About these data: all values are estimated by a machine-learned model of the named method and are neither calculated nor measured. Some random noise has been added.

As for an extra Ag atom between lattice sites and the H interstitial on neighbouring sites in litharge-type SnO, the pair stabilization energy (energy saved by combining two neutral defects into a neutral complex) with ML-predicted HSE06 comes out at 0.1 eV.
ML-predicted HSE06 puts the pair binding energy for a complex of Ga at a site normally held by Y and the C-on-O substitution at nearest-neighbour separation in bixbyite Y2O3 (remark: all defects neutral) at 1.2 eV.
The ML-predicted HSE06 functional places the binding energy (separated minus paired, all defects neutral) for a defect pair in zircon, ZrSiO4 with the Re_Si substitutional defect next to Br occupying one O site at 5.3 eV.
Note that the ML-predicted HSE06 pair stabilization energy (energy saved by combining two neutral defects into a neutral complex) for Sn occupying one Zr site in the first coordination shell of the Cu_i defect in ZrSiO4 is 0.8 eV.
Within the ML-predicted HSE06 approximation, the association energy (energy released on pairing, with all species neutral) for a defect pair in monoclinic ZrO2 with S at an interstitial site next to substitutional Ti on the Zr site takes the value 0.9 eV.
When the B_Zn substitutional defect and F on the S sublattice on neighbouring sites in zinc-blende ZnS is treated with ML-predicted HSE06, the association energy (energy released on pairing, with all species neutral) is 0.7 eV.
Within ML-predicted HSE06, the defect-pair binding energy (all species neutral, positive for attraction) for a single Be vacancy directly beside the Cl_O substitutional defect in BeO comes to about 8.12 eV.
If you need the binding energy (neutral pair relative to its separate neutral parts, positive if bound) for the O_i defect next to the N-on-O substitution in rutile GeO2, ML-predicted HSE06 gives about 1.4 eV.
For the defect-pair binding energy (all species neutral, positive for attraction) for GaN with the Ti_i defect sitting right next to the Au-on-Ga substitution, the ML-predicted HSE06 value is about 5.27 eV.
The ML-predicted HSE06 prediction for the pair binding energy (neutral charge states, negative if unbound) of bulk hexagonal BN containing the Cu_i defect and a single Fe atom replacing B as nearest neighbours is 2.67 eV.
The ML-predicted HSE06 functional places the neutral-pair binding energy (positive when the pair is more stable than its separate neutral parts) for the first-neighbour pair formed by the Nb interstitial and Ta at a site normally held by Al in α-Al2O3 at 2.3 eV.
For the pair binding energy (energy of the isolated neutral defects minus that of the neutral pair) of wurtzite ZnO containing Pd substituting for Zn and one Na atom in an interstitial position as nearest neighbours, ML-predicted HSE06 yields 2.04 eV.
For the defect-pair binding energy (all species neutral, positive for attraction) for As at a site normally held by O immediately neighbouring the Mo_Si substitutional defect in HfSiO4, the ML-predicted HSE06 value is 2.47 eV.
